Surrogate-model predictions

According to estimated HSE06, interstitial Ta, q = +4 in SiC (4H) has a hopping barrier for long-range diffusion of 2.1 eV.
According to ML-r2SCAN, vacancy-mediated Zr diffusion in GaSb in F-43m (zinc-blende, on Ga's site, paired with a vacancy of Ga, charge +2) has a hopping barrier for long-range diffusion of 1.86 eV.
At the ML-HSE06 level, Pt atom at an interstitial site [+1] in La2O3 in P-3m1 (hexagonal) shows an activation energy for migration of 1.24 eV.
According to estimated HSE06, aluminum migration by the interstitial mechanism in Y2O3 in Ia-3 (bixbyite, charge -1) has a migration energy of 1.33 eV.
According to ML-predicted r2SCAN meta-GGA, vanadium migration by the interstitial mechanism in ZrO2 in P42/nmc (tetragonal, charge +5) has a migration barrier of 2.42 eV.
At the surrogate HSE06 level, the S interstitial in the +2 charge state in wurtzite AlN shows a migration barrier of 1.74 eV.
At the ML-r2SCAN level, interstitial Ta atoms, q = +2 in garnet Y3Al5O12 shows a long-range migration barrier of 1.36 eV.
According to surrogate r2SCAN, the +1 state of Fe in interstitial configuration in ZnTe (zinc-blende) has a migration enthalpy of 0.45 eV.
According to estimated r2SCAN, mobile interstitial Cu carrying total charge +2 in GaN (wurtzite) has a rate-limiting migration barrier of 0.81 eV.
According to ML-estimated r2SCAN, Sc substituting Si and migrating via a Si vacancy in CoSi2 in Fm-3m (fluorite-type) has a diffusion barrier of 1.96 eV.
According to estimated r2SCAN, interstitial Sb atoms [+5] in BeO in P63mc (wurtzite) has a kinetic barrier to long-range diffusion of 4.11 eV.
At the ML-predicted HSE06 level, As_Si with a neighbouring V_Si, q = +1 in Si in Fd-3m (diamond-cubic) shows a kinetic barrier to long-range diffusion of 1.44 eV.
According to surrogate r2SCAN, I(i) carrying total charge +3 in GeO2 in P3121 (α-quartz) has a rate-limiting migration barrier of 1.07 eV.
According to ML-estimated r2SCAN, I_P–V_P pair carrying total charge -1 in zinc-blende InP has a long-range migration barrier of 2.61 eV.
According to ML-estimated r2SCAN, Cr(i)^+1 in monoclinic HfO2 has a migration barrier of 2.94 eV.
According to estimated r2SCAN, the W interstitial, q = +6 in SnO (tetragonal) has a migration energy of 1.51 eV.
At the surrogate r2SCAN level, Ag migration by the interstitial mechanism in GaAs in F-43m (zinc-blende, charge +2) shows a migration barrier of 0.44 eV.
According to ML-DFT-r2SCAN, vanadium diffusing interstitially in GaInO4Zn in P2/m (ordered crystalline, q = +5) has a migration barrier of 1.57 eV.
According to ML-r2SCAN, C_As bound to a nearest-neighbour As vacancy in charge state 0 in AlAs in F-43m (zinc-blende) has an energy barrier for diffusion (excluding formation) of 2.58 eV.
At the surrogate r2SCAN level, vacancy-mediated Ca_Ti (V_Ti partner) in charge state -6 in anatase TiO2 shows a diffusion barrier of 2.16 eV.
According to ML-HSE06, cobalt migration by the interstitial mechanism in Ge in Fd-3m (diamond-cubic, charge +2) has a long-range migration barrier of 0.43 eV.
According to ML-predicted r2SCAN, Ge migration by the interstitial mechanism in YF3 in Pnma (orthorhombic, charge -2) has a hopping barrier for long-range diffusion of 0.92 eV.
At the ML-r2SCAN level, migration of interstitial Ge in MgO in Fm-3m (rock-salt, charge -2) shows a migration enthalpy of 1.31 eV.
According to ML-estimated r2SCAN, N on S moving with a neighbouring V_S carrying total charge -1 in ZnS (zinc-blende) has a long-range migration barrier of 2.66 eV.
According to estimated HSE06, Cu on the Al site paired with a Al vacancy [-4] in Al2O3 (corundum) has a kinetic barrier to long-range diffusion of 2.28 eV.